Calculated results with some random noise added

Q: What does approximate HSE06 hybrid DFT give for tungsten at the hafnium position paired with zirconium at the hafnium position in baddeleyite-type hafnium oxide?
A: The binding energy (positive if they attract) (W_Hf(+1) + Zr_Hf(0) → W_Hf–Zr_Hf(+1)) is 0.19 eV.

Q: What does approximate HSE06 hybrid DFT give for a boron-vacancy complex in diamond cubic silicon?
A: The binding energy (positive if they attract) (B_Si(-1) + v_Si(0) → B_Si–v_Si(-1)) is 0.62 eV.

Task: estimate the approximate HSE06 hybrid DFT result for B on Si's site next to Be on Si's site in 4H-SiC (space group P63mc).
Answer: binding energy (positive if they attract) (B_Si(-1) + Be_Si(-2) → B_Si–Be_Si(-3)) -0.7 eV

Task: estimate the approximate HSE06 hybrid DFT result for chlorine at the oxygen position paired with the oxygen vacancy in baddeleyite (zirconia) (remark: Cl_O–v_O(+5) may not be converged; the host may rearrange around Cl_O(+3)).
Answer: binding energy (positive if they attract) (Cl_O(+3) + v_O(+2) → Cl_O–v_O(+5)) -0.16 eV